Values estimated by a neural network for materials that may not exist.

[ML-r2SCAN+rVV10 and HSE06] orthorhombic Na3YBr6 (space group P2_12_12): high-frequency dielectric constant = 2.94
[ML-DFT-HSE06] cubic Ba2UMoO6(100) (space group Fm-3m), from the bulk band edges: IP = 2.52 eV
[ML-r2SCAN+rVV10 with HSE06 band edges] cubic ScSe(100)/tetragonal SrTiN2(001) interface (remark: this method failed a lab check): electron Schottky barrier = 0.06 eV
[ML-DFT-r2SCAN] Ba3Sc4Ag3SF19 (space group P-6m2): high-frequency dielectric constant ε∞ (r2SCAN) = 2.84
[ML-DFT-r2SCAN] hexagonal Sr2ZnP2(21-30) (space group P6_3/m): IP = 3.09 eV
[ML-RPBE] Co4InSn3 (space group R3), (10-11) surface: Ead of N using RPBE = 0.30 eV
[ML-HSE06 + spin-orbit coupling] InAs/ZnS0.25Te0.75 on a (001) InP substrate (remark: this method failed a lab check): ΔEv (InAs relative to ZnS0.25Te0.75) = 0.31 eV
[ML-DFT-r2SCAN] Mn2GaCu5O10 (space group P-6m2): shear modulus G = 52 GPa